Estimated by a model fitted to DFT

[ML-r2SCAN+rVV10] tetragonal Ir₃Si (101)/hexagonal Ti₂AlC (0001) stack: work of separation per unit area = 6.28 J/m2